Rough figures, taken from calculations and perturbed at random.

If approximate r2SCAN (Ansatz) is used for a Σ7(123) Co GB whose interstitial site 1 is occupied by P, the resulting GB segregation energy E_seg per defect is about -1.19 eV.
Property: barrier height ΦBp; system: V3Ge on GaN(0001) (remark: this method failed its lab check); approximate r2SCAN with HSE06 band edges value: 1.9 eV.
In approximate r²SCAN, the solute–vacancy pair binding energy (negative = repulsive) associated with silver-vacancy-assisted migration of silver-site platinum in fcc Ag is 0.07 eV.
As for substitutional nitrogen on the oxygen site complexed with a vacancy on the oxygen sublattice in sapphire (Al2O3), the (4+/3+) transition level above the valence band with approximate PBE0 comes out at 0.98 eV.
System: a sulfur substitutional complexed with a fluorine interstitial defect in Ge-I; functional: approximate r²SCAN; association energy (S_Ge^0 + F_i^1- -> (S_Ge-F_i)^1-, positive if bound): about 0.35 eV.
Approximate r²SCAN predicts the activation energy of the diffusion coefficient for rhodium-vacancy-assisted migration of rhodium-site titanium in fcc Rh to be about 3.49 eV.
Q: What is the approximate HSE06 change in band lineup (In0.25Ga0.75N minus GaN) for P in place of N at the interface of In0.25Ga0.75N on GaN(0001) (2.85×10¹⁴ per cm²)? A: about -0.15 eV.
The entry for PtCoO2 on 4H-SiC(000-1) (remark: this method failed its lab check) records the approximate r2SCAN with HSE06 band edges barrier height ΦBn as about 1.58 eV.
Approximate HSE06 puts the interface segregation energy with respect to a bulk-like site in In0.5Ga0.5P for Sn in place of Ga or In at the interface of In0.5Ga0.5P on GaAs(001) (1.56×10¹⁴ per cm²) at -0.2 eV.
Our approximate HSE06 estimate of the conduction band lineup (Ge measured from Si) for the interface of germanium grown on (110) silicon is -0.11 eV.
